A fitted model's guesses for known or invented materials.

According to ML-r²SCAN on a learned potential's paths, Ba migration by the vacancy mechanism in Ba3SrSi4O12 (space group I4mm) (charge: 2, path: the easiest) has a migration barrier of 1.5 eV.
At the ML-r²SCAN on a learned potential's paths level, diffusion of interstitial B in α-B₄LaO₁₂Sc₃ (ion charge: 2, path: the easiest) shows a migration barrier of 0.9 eV.
At the ML-r²SCAN on a learned potential's paths level, Ca diffusion via vacancies in Ca₂O₆PdZr (space group No. 14) (ion charge: 2, path: the easiest) shows a migration barrier of 2.7 eV.
At the ML-r²SCAN+U on a learned potential's paths level, O migration by the vacancy mechanism in LaTiO3 (space group Pnma) (charge: -2, path: the easiest) shows a migration barrier of 1.2 eV.
At the ML-HSE06 on a learned potential's paths level, Ag migration by the vacancy mechanism in Ag3NbTe4 (space group Pmn21) (charge: 1, path: the easiest) shows a migration barrier of 0.4 eV.
At the ML-r²SCAN+U on a learned potential's paths level, Se diffusion via vacancies in Fe₂Mn₂Se₇ (space group No. 227) (ion charge: -2, path: the easiest) shows a migration barrier of 0.7 eV.
At the ML-HSE06 on a learned potential's paths level, O migration by the vacancy mechanism in Pr3AlO6 (space group Cmc21) (charge: -2, path: the easiest) shows a migration barrier of 0.7 eV.
At the ML-r²SCAN on a learned potential's paths level, Ga diffusion via vacancies in GaInN₃Si (space group No. 33) (ion charge: 3, path: the easiest) shows a migration barrier of 2.3 eV.
At the ML-HSE06 on a learned potential's paths level, Mo diffusion via vacancies in Hf₇MoO₁₆ (space group No. 1) (ion charge: 2, path: the easiest) shows a migration barrier of 3.1 eV.
According to ML-r²SCAN on a learned potential's paths, H diffusion via vacancies in H₇Rh₂Sr (space group No. 65) (path: the easiest) has a migration barrier of 0.6 eV.
At the ML-HSE06 on a learned potential's paths level, Ra migration by the interstitial mechanism in RaMoO4 (space group I41/a) (charge: 2, path: the easiest) shows a migration barrier of 0.2 eV.
According to ML-r²SCAN on a learned potential's paths, Te diffusion via vacancies in Co₁₀Fe₅Te₂₄ (space group No. 146) (ion charge: -2, path: the easiest) has a migration barrier of 1.4 eV.
According to ML-r²SCAN on a learned potential's paths, Zr migration by the vacancy mechanism in Zr2Al (space group I4/mcm) (path: the easiest) has a migration barrier of 0.7 eV.
According to ML-HSE06 on a learned potential's paths, diffusion of interstitial Sr in HfNiS₅Sr₂ (space group No. 36) (ion charge: 3, path: the easiest) has a migration barrier of 1.0 eV.
According to ML-r²SCAN+rVV10 on a learned potential's paths, diffusion of interstitial Te in BeGa₂Te₄ (space group No. 82) (path: the easiest) has a migration barrier of 0.3 eV.
According to ML-r²SCAN on a learned potential's paths, Pt diffusion via vacancies in LaOsPt₂ (space group No. 180) (path: the easiest) has a migration barrier of 1.6 eV.